Machine-learning estimates, not calculations

ML-HSE06 gives Ba on Si's site next to interstitial O in α-quartz SiO2 [P3221] a complex binding energy (energy cost of separating the pair) for Ba_Si[+] + O_i[+] -> (Ba_Si–O_i)[2+] of 2.6 eV.